Learned estimates of DFT results.

crystal, method, interfacial energy [J/m2]
ZrSi2 in contact with BP (001), ML-DFT (r2SCAN), 0.82
PdGa in contact with In2AsP (110), ML-DFT (r2SCAN), 0.80
IrTe2 in contact with Si (001), ML-DFT (r2SCAN), 0.52
"Lu5Si3 in contact with Si (111), with Ga segregated at the interface", ML-DFT (r2SCAN), 0.56
IrGa on Ge(111), ML-DFT (r2SCAN), 0.51
ZrPt3 in contact with GaN (000-1), ML-DFT (r2SCAN), 1.37
PtBi2 on ZnO(0001), ML-DFT (r2SCAN), 1.21
Ta2Si in contact with β-Ga2O3 (001), ML-DFT (r2SCAN), 0.46
YAs in contact with GaN (10-10), ML-DFT (r2SCAN), 1.45
ZrPt3 in contact with InAlAs2 (001), ML-DFT (r2SCAN), 0.88
ScPt in contact with GaN (0001), ML-DFT (r2SCAN), 0.76
RhO2 in contact with Ga2AsP (110), ML-DFT (r2SCAN), -3.33
Pd3Pb in contact with In2AsP (001), ML-DFT (r2SCAN), 0.20
TaAl3 on GaN(000-1), ML-DFT (r2SCAN), -0.40
VGe2 on AlSb(001), ML-DFT (r2SCAN), 1.16
Pt2Si on 3C-SiC(001), ML-DFT (r2SCAN), 1.05
Cr on GaAs(001), ML-DFT (r2SCAN), 1.73
Ti5Sn3 in contact with 6H-SiC (000-1), ML-DFT (r2SCAN), 1.38
Gd in contact with diamond (001), ML-DFT (r2SCAN), 2.11
Mo2B in contact with β-Ga2O3 (-201), ML-DFT (r2SCAN), 1.62
MgIn in contact with Ga2AsSb (001), ML-DFT (r2SCAN), 0.25
ZrMo2 in contact with diamond (001), ML-DFT (r2SCAN), 3.41
ScNi2Ga in contact with AlGaN2 (0001), ML-DFT (r2SCAN), 0.39
"ZrC in contact with Si (110), with In segregated at the interface", ML-DFT (r2SCAN), 0.90